## CoAuF5 (Immm), (110) surface
ML-r²SCAN results
ionisation energy: 7.38 eV

## K6Ti6GeWO20 (No. 1), neutral oxygen vacancy (V_O), O-rich regime
ML-HSE06 results
formation energy: 3.55 eV

## W7ReSi4 (No. 5)
ML-r²SCAN results
remark: without LO-TO splitting
maximum zone-center phonon frequency (no LO-TO splitting): 440 cm^-1

## K5TaO5 (No. 15)
ML-r2SCAN and HSE06 results
ε∞: 2.58

## LaPd5 on a CdS (000-1) substrate
ML-r²SCAN results
energy per unit interface area: -0.44 J/m²

## non-crystalline Ge0.12As0.46Te0.42
ML-r2SCAN with HSE06's shift results
remark: a learned potential made the glass; this method failed a lab check
predicted Tauc band gap: 0.71 eV

## Pm-3m Ti3AlN (111)/F-43m BAs (100) junction
ML-r2SCAN+rVV10 results
remark: this method failed a lab check
W_sep: 3.46 J/m²

## Pm-3m YPt3 (111)/Cmcm Pd3S (110) junction, coincidence cell 4
ML-r2SCAN+rVV10 results
remark: this method failed a lab check
W_sep: 3.11 J/m²

## Mg9Zn3Se11S (No. 148), evaluated at temperature T = 300 K
ML-r2SCAN+rVV10 results
κL (isotopically pure): 3.8 W/m·K

## P11H9F2AsO3 (P21)
ML-HSE06 results
predicted energy gap: 2.89 eV

## Ge0.25Si0.75/Ge0.1875Si0.8125 heterostructure, coherently strained to (110)-oriented Si0.78125Ge0.21875
ML-HSE06+SOC results
remark: this method failed a lab check
VBO (Si0.75Ge0.25 − Si0.8125Ge0.1875): 0.06 eV

## amorphous C64H36 at 1.716 g/cm³
ML-r2SCAN+rVV10 results
remark: a learned potential made the glass
ΔEf: 0.19 eV/atom

## GeO (No. 29), antimony atom occupying a germanium lattice site (Sb_Ge)
ML-DD-RSH-CAM results
remark: further charges may be stable
acceptor ionization energy (0/-): 2.37 eV

## (001) Li4AlPt2 surface (No. 63)
ML-r²SCAN results
work function Φ: 3.21 eV

## Ti6Cr4Fe3Sn3O24 (No. 6)
ML-r2SCAN+U results
K0: 123 GPa

## BaTiO3/BaHf0.5Ti0.5O3 on NdScO3(001)
an ML model of a dielectric-dependent hybrid+SOC results
remark: this method failed a lab check
VBO (BaTiO3 − BaHf0.5Ti0.5O3): 0.46 eV

## Sc4PO3 (No. 65)
ML-r2SCAN+rVV10 results
K0: 158 GPa

## non-crystalline YSiSrOxNy (Y:Si:Sr = 60:34:6, O:N = 60:40)
ML-HSE06 results
remark: a learned potential made the glass
predicted band gap including tail states: 3.82 eV

## SrAlSbO (P63mc)
ML-HSE06 results
ε∞: 6.57

## a-Fe0.67Ta0.15B0.08C0.1
ML-r²SCAN results
remark: a learned potential made the glass
ρ: 9.53 g/cc

## Ca7Al4Zn16Cu12Ag (No. 115)
ML-r²SCAN results
predicted energy gap: 0.00 eV

## Rh (No. 194), dilute-limit Mg incorporation
ML-r²SCAN results
enthalpy of solution from the pure element: -0.76 eV

## Ba3SbN (P63/mmc), Sn on Sb's site
ML-r2SCAN+rVV10 with HSE06 band edges results
remark: further charges may be stable
(+/0) charge transition level above the VBM: 0.15 eV

## Y3Ti2Si3 (No. 193)
ML-r²SCAN results
modulus of elasticity in shear: 69 GPa